Estimated by a model fitted to DFT

- AgMg (110)/γ-LiAlO2-type LiAlO2 (100) stack: estimated r2SCAN+rVV10 (remark: this method failed a lab check: a work of adhesion's change between two substrates) work of separation 0.47 J/m²
- Fm-3m ZrN(100) on P4/nmm HfSiS(001): estimated r2SCAN+rVV10 work of separation 1.28 J/m²
- Y2C (0001)/NbSi2 (0001): estimated r2SCAN+rVV10 work of separation 2.89 J/m²
- Pnma PtGe(001) on P42/mnm MoO2(100): estimated r2SCAN+rVV10 work of separation 0.85 J/m²
- Ga(010) on Ta-ended Ta2AlC(0001) (211 MAX structure): estimated r2SCAN+rVV10 (remark: this method has passed no lab check, and failed one on pairs that react) work of separation 3.82 J/m²
- MnAs (10-10)/VIr3 (100): estimated r2SCAN+rVV10 work of separation 3.52 J/m²
- Sc (0001)/fluorite-type CeO2 (111) stack: estimated r2SCAN+rVV10 (remark: this method failed a lab check: a work of adhesion's change between two substrates) work of separation 3.46 J/m²
- ZnCr2O4 (100)/Sr3Sn2O7 (100): estimated r2SCAN+rVV10 work of separation 1.61 J/m²
- VN (100)/ZrMo2 (111): estimated r2SCAN+rVV10 work of separation 3.41 J/m²
- c-BN (110)/Ba2ZnSb2 (110): estimated r2SCAN+rVV10 work of separation 0.49 J/m²
- Nb2GaC (0001)/ScGe (111): estimated r2SCAN+rVV10 work of separation 3.64 J/m²
- Er (0001)/NbAs (103): estimated r2SCAN+rVV10 work of separation 3.04 J/m²
- P42/mnm ZnF2(100) on P-43m Cu3VSe4(110): estimated r2SCAN+rVV10 work of separation 0.58 J/m²
- BaNbO3 (100)/PdTe (10-11): estimated r2SCAN+rVV10 work of separation 1.31 J/m²
- CuAl (11-2)/LaYO3 (001): estimated r2SCAN+rVV10 (remark: this method failed a lab check: work of separation) work of separation 1.81 J/m²
- ZrTe2 (0001)/HfS3 (001): estimated r2SCAN+rVV10 (remark: this method failed a lab check: work of separation) work of separation 0.28 J/m²
- V (110)/Ba2ZnBi2 (110): estimated r2SCAN+rVV10 (remark: this method failed a lab check: work of separation) work of separation 1.32 J/m²
- Im-3m Nb(100) on Pm-3m TmTl(110): estimated r2SCAN+rVV10 work of separation 2.71 J/m²
- Ta5B6 (010)/Cu3PSe4 (110): estimated r2SCAN+rVV10 (remark: this method failed a lab check: work of separation) work of separation 2.31 J/m²
- Pd3Sn (111)/V3Ge (100): estimated r2SCAN+rVV10 work of separation 3.27 J/m²
- ThTe (110)/Mo2B (001): estimated r2SCAN+rVV10 work of separation 2.88 J/m²
- R-3m PtTe(0001) on P-3m1 Ta2C(10-10): estimated r2SCAN+rVV10 work of separation 2.58 J/m²
- Fm-3m YP(100) on Pm-3m BaZrO3(110): estimated r2SCAN+rVV10 (remark: this method failed a lab check: work of separation) work of separation 1.09 J/m²
- CuAu3 (111)/BiOI (001): estimated r2SCAN+rVV10 (remark: this method failed a lab check: work of separation) work of separation 0.44 J/m²
- 4H SiC (10-10)/SrZn2P2 (10-11): estimated r2SCAN+rVV10 work of separation 1.29 J/m²
- Cu (111)/NiGe (001): estimated r2SCAN+rVV10 work of separation 2.67 J/m²
- Li (100)/MgTe (11-20): estimated r2SCAN+rVV10 (remark: this method failed a lab check: work of separation) work of separation 0.78 J/m²
- Na (110)/orthorhombic perovskite-type CaZrO3 (001) stack: estimated r2SCAN+rVV10 (remark: this method failed a lab check: a work of adhesion's change between two substrates) work of separation 0.62 J/m²
- Pd (111)/YSF (0001): estimated r2SCAN+rVV10 (remark: this method failed a lab check: work of separation) work of separation 0.62 J/m²
- I4/m Zr5Te4(110) on P63/m Si3N4(10-10): estimated r2SCAN+rVV10 (remark: this method failed a lab check: work of separation) work of separation 1.86 J/m²
- RbYS2 (0001)/RbNdS2 (0001): estimated r2SCAN+rVV10 work of separation 1.11 J/m²
- TiAl (001)/LaBr3 (10-10): estimated r2SCAN+rVV10 (remark: this method failed a lab check: work of separation) work of separation 0.81 J/m²